Machine-learning estimates for real and hypothetical materials

At the ML-HSEsol level, Cs4Sc4NbAs7S28 [P1] shows a predicted band gap of 2.36 eV.
At the ML-r²SCAN level, CoCu3Al6 [P3m1, No. 156] shows an energy of formation of -0.31 eV/atom.
At the ML-GGA-PBEsol level, FeIr4 [R-3m] shows a bulk modulus of 335 GPa.
According to ML-r2SCAN+rVV10, a-BaO-SrO (molar ratio 59:41) (remark: a learned potential made the glass) has a formation energy of -2.73 eV/atom.
At the ML-r²SCAN level, Sc4Sb3 [C2/m, No. 12] shows a plasma frequency of 1.92 eV.
At the ML-HSE level, Cs3CdF5 [I4/mcm, No. 140] shows an electronic permittivity of 2.20.
At the ML-r2SCAN+rVV10 level, ZrThN2(11-20) [R-3m, No. 166] shows a surface energy of 1.92 J/m2.
According to ML-r²SCAN, a-Si0.66Al0.19Ti0.1Ta0.05O1.15N0.52 (remark: a learned potential made the glass) has a formation energy of -2.30 eV/atom.